{"compound": "F1 La1 O1", "space_group": "P6₃/mmc", "system": "vacancy on the F sublattice", "method": "ML-DFT-HSE06", "remark": "further charges may be stable", "E(+1/0) - E_VBM [eV]": 4.53}
{"compound": "Pt1 S1", "space_group": "P4₂/m", "system": "Eu-for-Pt substitution", "method": "ML-r²SCAN with HSE06 band edges", "remark": "further charges may be stable", "E(+1/0) - E_VBM [eV]": 0.75}
{"compound": "Ba2 C3 Fe2 N3", "space_group": "Amm2", "system": "Tb-for-Ba substitution", "method": "ML-DFT-HSE06", "remark": "further charges may be stable; 4f levels left out", "E(+1/0) - E_VBM [eV]": 0.90}
{"compound": "Cd2 Mn1 O4", "space_group": "P1̄", "system": "Sn-for-Mn substitution", "method": "ML-r²SCAN with HSE06 band edges", "remark": "further charges may be stable", "E(+1/0) - E_VBM [eV]": 0.39}
{"compound": "Hf1 O8 W2", "space_group": "C2/c", "system": "N-for-O substitution", "method": "ML-r²SCAN with HSE06 band edges", "remark": "further charges may be stable", "E(+1/0) - E_VBM [eV]": 1.59}
{"compound": "Ag2 Be1 Ge1 Se4", "space_group": "I4̄", "system": "Ge on the Se site", "method": "ML-r²SCAN with HSE06 band edges", "remark": "further charges may be stable", "E(+1/0) - E_VBM [eV]": 0.45}
{"compound": "F8 Ra1 Sr3", "space_group": "Pm3̄m", "system": "F self-interstitial", "method": "ML-r²SCAN with HSE06 band edges", "remark": "further charges may be stable", "E(+1/0) - E_VBM [eV]": 0.58}
{"compound": "Al1 As1 Ge8", "space_group": "R3m", "system": "vacancy on the As sublattice", "method": "ML-DD-RSH-CAM", "remark": "further charges may be stable", "E(+1/0) - E_VBM [eV]": 0.18}
{"compound": "Al4CO4", "space_group": "Cmc21", "system": "N on C's site", "method": "ML-DD-RSH-CAM", "remark": "further charges may be stable", "E(+1/0) - E_VBM [eV]": 5.90}
{"compound": "Cs1 Li2 O4 Ti1 Tl1", "space_group": "Ima2", "system": "vacancy on the Tl sublattice", "method": "ML-DFT-HSE06", "remark": "further charges may be stable", "E(+1/0) - E_VBM [eV]": 0.70}
{"compound": "Ba2 P4 Si1 Ti1", "space_group": "Cmc2₁", "system": "vacancy on the P sublattice", "method": "ML-DFT-HSE06", "remark": "further charges may be stable", "E(+1/0) - E_VBM [eV]": 0.92}
{"compound": "Hf7MoO16", "space_group": "Fm-3m", "system": "La on O's site", "method": "ML-r²SCAN with HSE06 band edges", "remark": "further charges may be stable", "E(+1/0) - E_VBM [eV]": 2.37}
{"compound": "rocksaline MgMoN₂", "system": "Al-for-Mg substitution", "method": "ML-r²SCAN with HSE06 band edges", "remark": "further charges may be stable", "E(+1/0) - E_VBM [eV]": 1.13}
{"compound": "Ce1 S4 V1", "space_group": "I4₁/amd", "system": "vanadium on the Ce site", "method": "ML-r²SCAN with HSE06 band edges", "remark": "further charges may be stable", "E(+1/0) - E_VBM [eV]": 0.66}
{"compound": "Ge3 Hf2 O12 Zr1", "space_group": "P1", "system": "Ge on the Hf site", "method": "ML-DFT-r2SCAN", "remark": "further charges may be stable", "E(+1/0) - E_VBM [eV]": 0.91}
{"compound": "Ca2Sn", "space_group": "Pnma", "system": "B on Sn's site", "method": "ML-r²SCAN with HSE06 band edges", "remark": "further charges may be stable", "E(+1/0) - E_VBM [eV]": 0.01}
{"compound": "Cu2CdSiSeS3", "space_group": "Cm", "system": "Nb on Si's site", "method": "ML-r²SCAN with HSE06 band edges", "remark": "further charges may be stable", "E(+1/0) - E_VBM [eV]": 1.11}
{"compound": "Co1 O6 Sr2 Ta1", "space_group": "P6₃/mmc", "system": "Co self-interstitial", "method": "ML-r²SCAN with HSE06 band edges", "remark": "further charges may be stable", "E(+1/0) - E_VBM [eV]": 2.87}
{"compound": "Li2 Mn1 O6 Te1", "space_group": "R3", "system": "Te on the Mn site", "method": "ML-r²SCAN with HSE06 band edges", "remark": "further charges may be stable", "E(+1/0) - E_VBM [eV]": 2.86}
{"compound": "BaCO3", "space_group": "Pnma", "system": "Cl on O's site", "method": "ML-r²SCAN with HSE06 band edges", "remark": "further charges may be stable", "E(+1/0) - E_VBM [eV]": 3.24}
{"compound": "Ca2 Mn3 O8", "space_group": "R3̄m", "system": "Y-for-Ca substitution", "method": "ML-r²SCAN with HSE06 band edges", "remark": "further charges may be stable", "E(+1/0) - E_VBM [eV]": 2.69}
{"compound": "CuBS2", "space_group": "I-42d", "system": "Ni on Cu's site", "method": "ML-DFT-HSE06", "remark": "further charges may be stable", "E(+1/0) - E_VBM [eV]": 0.58}
{"compound": "Mg1 Mo1 Se4", "space_group": "P2/c", "system": "Mg self-interstitial", "method": "ML-r²SCAN with HSE06 band edges", "remark": "further charges may be stable", "E(+1/0) - E_VBM [eV]": 0.68}
{"compound": "Zn2TeS", "space_group": "Cm", "system": "Mo on Zn's site", "method": "ML-DFT-HSE06", "remark": "further charges may be stable", "E(+1/0) - E_VBM [eV]": 0.86}